compound	theory	remark	estimated gap with tail states [eV]
amorphous Se61Al39 oxide	ML-r²SCAN	a learned potential made the glass	3.35